Calculated results with some random noise added

Calculations on the F(N)–P(N) complex in GaN with approximate HSE06 yield a transition level ε(0/2+) measured from the VBM of 2.38 eV.
With approximate HSE06, we obtain for the Al(Hf)–H(i) complex in monoclinic HfO2 (space group P21/c, monoclinic) a binding energy Eb (positive = bound) for Al(Hf)[0] + H(i)[+] -> (Al(Hf)-H(i))[+] of 0.74 eV.
Calculations on the Sn(Si)–V(O) complex in α-quartz SiO2 with approximate HSE06 yield a binding energy Eb (positive = bound) for Sn(Si)[0] + V(O)[0] -> (Sn(Si)-V(O))[0] of 2.08 eV.
With approximate HSE06, we obtain for the La(Zr)–Ti(Hf) complex in ordered Hf0.5Zr0.5O2 (space group Pc, monoclinic) (ordered alloy structure) a binding energy Eb (positive = bound) for La(Zr)[−] + Ti(Hf)[−] -> (La(Zr)-Ti(Hf))[2−] of -0.22 eV.